Estimated by a model fitted to DFT

Compound & Space group & System & Theory & Remark & Result \\
\hline
3C-SiC & F-43m & Be on Si's site next to N on C's site & surrogate HSE06 hybrid DFT & shallow levels aren't counted & (0/-1) level's depth below the conduction band minimum 1.63 eV \\
hexagonal La2O3 & P-3m1, trigonal & (Ta_La + O_i) complex & estimated HSE06 hybrid DFT & shallow levels aren't counted & (-3/-4) level's depth below the conduction band minimum 0.01 eV \\
rhombohedral perovskite AlLaO3 & - & (Ca_La + W_Al) complex & surrogate HSE06 hybrid DFT & shallow levels aren't counted & (+1/0) level's depth below the conduction band minimum 1.71 eV \\
ferroelectric orthorhombic HfO2 & - & (Co_i + Ni_i) complex & surrogate HSE06 hybrid DFT & shallow levels aren't counted & (+3/+2) level's depth below the conduction band minimum 3.48 eV \\
α-Al2O3 & R-3c & Be on Al's site next to Se on O's site & ML-HSE06 hybrid DFT & shallow levels aren't counted & (+1/0) level's depth below the conduction band minimum 6.09 eV \\
ZrSiO4 & I41/amd & Re on Zr's site next to interstitial H & ML-predicted HSE06 hybrid DFT & shallow levels aren't counted & (-2/-3) level's depth below the conduction band minimum 0.04 eV \\
MgO & Fm-3m & P on Mg's site next to interstitial O & estimated HSE06 hybrid DFT & shallow levels aren't counted & (+1/-1) level's depth below the conduction band minimum 2.55 eV \\
monoclinic ZrO2 & - & (C_Zr + Ti_Zr) complex & estimated HSE06 hybrid DFT & shallow levels aren't counted & (+3/+2) level's depth below the conduction band minimum 4.82 eV \\
zinc blende ZnSe & F-43m, cubic & (Cl_Se + Hf_Zn) complex & surrogate HSE06 hybrid DFT & shallow levels aren't counted & (+2/+1) level's depth below the conduction band minimum 0.97 eV \\
zinc-blende GaSb & F-43m & Be on Ga's site next to Na on Ga's site & ML-predicted HSE06 hybrid DFT & shallow levels aren't counted & (-2/-3) level's depth below the conduction band minimum 0.32 eV \\
diamond cubic Si & Fd-3m & interstitial Cl next to interstitial vanadium (V, which isn't a vacancy) & surrogate HSE06 hybrid DFT & shallow levels aren't counted & (+1/0) level's depth below the conduction band minimum 0.41 eV \\
2H-WS2 & - & (Ge_W + Si_W) complex & ML-predicted HSE06 hybrid DFT & shallow levels aren't counted & (-2/-3) level's depth below the conduction band minimum 0.16 eV \\
c-In2O3 & - & (Al_In + Cd_In) complex & ML-HSE06 hybrid DFT & shallow levels aren't counted & (0/-1) level's depth below the conduction band minimum 1.61 eV \\